Machine-learning estimates for known or invented materials (not calculations)

With ML-r2SCAN+rVV10, we obtain for Ba2Sr3Te5Se10 (P4/nmm) a longitudinal sound speed of 3.61 km/s.

With ML-r2SCAN with HSE06 band edges, we obtain for antisite vanadium on the Hg sublattice in HgThV₂O₈ (I4̄m2) (in the growth limit that most favours this defect) (remark: further charges may be stable) a formation energy with Fermi level at valence band top (charge +1) of -1.15 eV.